Estimated by a model fitted to DFT

Task: estimate the ML-HSE06 result for K at a site normally held by Ga and Li at an interstitial site side by side in wurtzite GaN in P63mc (remark: shallow levels aren't counted).
Answer: thermodynamic charge transition level (+1/0) from the valence band 0.71 eV

Task: estimate the ML-estimated HSE06 result for a complex of boron in place of one gallium atom and a K_Ga substitution in zinc-blende GaAs (remark: shallow levels aren't counted).
Answer: transition level above valence band (0/-1) 0.44 eV